{"formula": "TiMoSe2S2", "sg": "P-6m2", "xc": "ML-r2SCAN+rVV10", "bulk modulus [GPa]": 46.4}
{"formula": "amorphous As14Ge7Te57Se22", "xc": "ML-r2SCAN+D3", "remark": "a learned potential made the glass", "estimated gap without tail states [eV]": 1.08}
{"formula": "Zr2Co3Ga4", "sg": "Fmmm", "xc": "ML-DFT-r2SCAN", "formation energy [eV per atom]": -0.37}
{"formula": "amorphous Si26.7Zn9.9O63.4", "xc": "ML-r2SCAN+rVV10", "remark": "a learned potential made the glass", "density [g/cm³]": 2.79}
{"formula": "Ca3Zr8ZnNi4", "sg": "C2/m, No. 12", "xc": "ML-DFT-r2SCAN", "remark": "without LO-TO splitting", "highest zone-center phonon [cm⁻¹]": 232}
{"formula": "RbKSn2O3", "sg": "P213", "case": "Sn and K on each other's sites, charge: 0", "xc": "ML-DFT-r2SCAN", "energy to exchange two nearby atoms [eV]": 2.66}
{"formula": "PbZr0.25Ti0.75O3/Ba0.5Sr0.5HfO3 interface on a (001) PbZr0.25Ti0.75O3 substrate", "xc": "an ML model of a dielectric-dependent hybrid+SOC", "remark": "this method failed a lab check", "electron barrier from the first layer into the second [eV]": 2.18}
{"formula": "amorphous Nb81Y14La5 oxynitride with 41% N", "xc": "ML-r2SCAN+rVV10", "remark": "a learned potential made the glass", "formation energy [eV/atom]": -2.32}
{"formula": "amorphous Zn0.6Dy0.4O1.2/Si stack", "xc": "ML-r2SCAN with hybrid band edges", "remark": "a learned potential made the glass; this method failed a lab check; 4f levels left out", "electron barrier [eV]": 0.19}
{"formula": "β-Ga2O3(-201) with a Ni3B overlayer", "xc": "ML-DFT-r2SCAN", "interface energy [J/m²]": 1.77}
{"formula": "Fm-3m Ag(111) on R-3m RbSmS2(10-14)", "xc": "ML-r2SCAN+rVV10 with HSE06 band edges", "remark": "this method failed a lab check; 4f levels left out", "electron barrier [eV]": 0.78}
{"formula": "Pd2PtGa2", "sg": "Cmc21, No. 36", "xc": "ML-DFT-r2SCAN", "estimated band gap [eV]": 0.00}